Estimates for ideal, clean interfaces

| Compound | Theory | Work of separation per unit area [J/m²] |
|---|---|---|
| film of tetragonal Ni2B(110) on α-W(110) | estimated r2SCAN+rVV10 | 5.22 |
| film of cubic ZrRh3(110) on hexagonal ZrNi3(10-10) | estimated r2SCAN+rVV10 | 4.36 |